Values estimated by a neural network for materials that may not exist (not calculations).

MnSO3 (P3) / ML-HSE06 / below-bandgap Fresnel reflectance: 0.070
triclinic GdO7Rb2V2Y (P1) / ML-r2SCAN / magnetization: 0.019 T
rhombohedral H6O12P3Sc (R3c), at 300 kelvin / ML-r2SCAN / Wigner coherence term as a percentage of total κL: 43.4
Y3AlVMo3O16 (Cmmm) / ML-r²SCAN+U / vibrational free energy at 50 K: 70.1 meV atom⁻¹